# Output of a DFT surrogate for possibly hypothetical materials

compound  symmetry  functional  low-frequency dielectric constant
Ag<sub>2</sub>B<sub>2</sub>TeS<sub>3</sub>  No. 5  ML-r2SCANh  10
Gd3Ga2Bi3O12  Cmc21  ML-r2SCAN and HSE06  27
Ta<sub>8</sub>Co<sub>6</sub>Ni<sub>2</sub>Sb<sub>4</sub>As<sub>3</sub>P  No. 149  ML-r2SCAN  28
Y<sub>2</sub>VO<sub>4</sub>(PO<sub>4</sub>)  No. 119  ML-r2SCAN  10